According to ML-r2SCANh, ordered In0.25Sc0.75N (Cm, monoclinic) has a net moment of 0.00 μB per atom.